# Predictions of a model fitted to DFT (not calculations)

cubic ScPd<sub>3</sub>(111) on trigonal ZrS<sub>2</sub>(0001)
functional: ML-r²SCAN+rVV10
remark: this method failed a lab check
interface separation energy: 1.4 J/m^2

P-4m2 AlGaAs2(100) [zincblende (110)] on Pm-3m SrTiO3(100), fit 3
functional: ML-r²SCAN+rVV10
remark: this method failed a lab check
interface separation energy: 1.1 J/m^2

hexagonal NbSe<sub>2</sub>(0001) on hexagonal LaGa<sub>2</sub>(0001)
functional: ML-r²SCAN+rVV10
remark: this method failed a lab check
interface separation energy: 2.7 J/m^2

cubic YN(100) on tetragonal Ga<sub>2</sub>Te<sub>5</sub>(121)
functional: ML-r²SCAN+rVV10
remark: this method failed a lab check
interface separation energy: 0.8 J/m^2

P-3m1 MgI2(0001) on R-3 BaSnF6(11-20)
functional: ML-r²SCAN+rVV10
remark: this method failed a lab check
interface separation energy: 0.2 J/m^2

Im-3m V(100) on R3m GeTe(11-20)
functional: ML-r²SCAN+rVV10
remark: this method failed a lab check
interface separation energy: 3.1 J/m^2

rhombohedral La<sub>4</sub>Ti<sub>3</sub>O<sub>12</sub>(10-14) on monoclinic La<sub>2</sub>SiO<sub>5</sub>(10-1)
functional: ML-r²SCAN+rVV10
remark: this method failed a lab check
interface separation energy: 1.4 J/m^2

Pm-3m TiRe(110) on Fd-3m Bi2Ir2O7(110), fit 2
functional: ML-r²SCAN+rVV10
remark: this method failed a lab check
interface separation energy: 4.4 J/m^2

cubic SrCl<sub>2</sub>(110) on hexagonal SrP(10-10)
functional: ML-r²SCAN+rVV10
remark: this method failed a lab check
interface separation energy: 0.8 J/m^2

rhombohedral SrSn<sub>2</sub>As<sub>2</sub>(0001) on cubic HfW<sub>2</sub>(111)
functional: ML-r²SCAN+rVV10
remark: this method failed a lab check
interface separation energy: 2.6 J/m^2

tetragonal AlInAs<sub>2</sub>(100) [zincblende (110)] on monoclinic SrBi<sub>2</sub>O<sub>4</sub>(100)
functional: ML-r²SCAN+rVV10
remark: this method failed a lab check
interface separation energy: 0.6 J/m^2

tetragonal TiAl<sub>3</sub>(101) on cubic AlAs(110)
functional: ML-r²SCAN+rVV10
remark: this method failed a lab check
interface separation energy: 1.8 J/m^2

monoclinic TaAs<sub>2</sub>(100) on orthorhombic Sr<sub>2</sub>Nb<sub>2</sub>O<sub>7</sub>(010)
functional: ML-r²SCAN+rVV10
remark: this method failed a lab check
interface separation energy: 0.8 J/m^2

rhombohedral PdCoO<sub>2</sub>(0001) on cubic PrMg(111)
functional: ML-r²SCAN+rVV10
remark: this method failed a lab check
interface separation energy: 5.2 J/m^2

cubic PbTe(100) on cubic Co<sub>2</sub>MnSi(111), coincidence cell 3
functional: ML-r²SCAN+rVV10
remark: this method failed a lab check
interface separation energy: 2.2 J/m^2

cubic SrS(100) on cubic CuCl(110)
functional: ML-r²SCAN+rVV10
remark: this method failed a lab check
interface separation energy: 0.6 J/m^2

P42/mnm TaO2(100) on F-43m BP(100)
functional: ML-r²SCAN+rVV10
remark: this method failed a lab check
interface separation energy: 2.0 J/m^2

monoclinic PbTi<sub>3</sub>O<sub>7</sub>(100) on hexagonal Ca<sub>5</sub>P<sub>3</sub>O<sub>12</sub>F(10-11)
functional: ML-r²SCAN+rVV10
remark: this method failed a lab check
interface separation energy: 1.0 J/m^2

hexagonal AuSn(0001) on tetragonal Mo<sub>2</sub>N(001)
functional: ML-r²SCAN+rVV10
remark: this method failed a lab check
interface separation energy: 2.4 J/m^2

Fm-3m CoSi2(111) on Cc Ga2Se3(010)
functional: ML-r²SCAN+rVV10
remark: this method failed a lab check
interface separation energy: 0.9 J/m^2

Pa-3 RuS2(100) on P4/nmm ThOS(001)
functional: ML-r²SCAN+rVV10
remark: this method failed a lab check
interface separation energy: 1.3 J/m^2

monoclinic Nb<sub>2</sub>O<sub>5</sub>(100) on monoclinic BiVO<sub>4</sub>(010)
functional: ML-r²SCAN+rVV10
remark: this method failed a lab check
interface separation energy: 1.7 J/m^2

cubic ScAs(100) on InSe(0001) (P6<sub>3</sub>/mmc)
functional: ML-r²SCAN+rVV10
remark: this method failed a lab check
interface separation energy: 0.3 J/m^2

Fm-3m Cu(100) on Fm-3m Cu(110)
functional: ML-r²SCAN+rVV10
remark: this method failed a lab check
interface separation energy: 3.4 J/m^2

tetragonal AgInS<sub>2</sub>(110) on W(100) (Im-3m), coincidence cell 3
functional: ML-r²SCAN+rVV10
remark: this method failed a lab check
interface separation energy: 3.2 J/m^2

cubic GeTe(100) on cubic Mo<sub>3</sub>Al<sub>2</sub>C(110)
functional: ML-r²SCAN+rVV10
remark: this method failed a lab check
interface separation energy: 2.3 J/m^2

cubic Al(100) on tetragonal TaO<sub>2</sub>(100)
functional: ML-r²SCAN+rVV10
remark: this method failed a lab check
interface separation energy: 1.3 J/m^2

Fddd TiSi2(001) on I41/a CaZnF4(001)
functional: ML-r²SCAN+rVV10
remark: this method failed a lab check
interface separation energy: 1.1 J/m^2

cubic KZnF<sub>3</sub>(100) on hexagonal Hf(10-11)
functional: ML-r²SCAN+rVV10
remark: this method failed a lab check
interface separation energy: 2.8 J/m^2

Fm-3m Mg2Si(110) on F-43m AlAs(110)
functional: ML-r²SCAN+rVV10
remark: this method failed a lab check
interface separation energy: 1.4 J/m^2

cubic Ag(110) on Si<sub>3</sub>Sn(112) (P-4m2) [diamond structure (110)]
functional: ML-r²SCAN+rVV10
remark: this method failed a lab check
interface separation energy: 1.9 J/m^2

trigonal TiTe<sub>2</sub>(0001) on orthorhombic Ti<sub>6</sub>Ge<sub>5</sub>(010), coincidence cell 2
functional: ML-r²SCAN+rVV10
remark: this method failed a lab check
interface separation energy: 1.0 J/m^2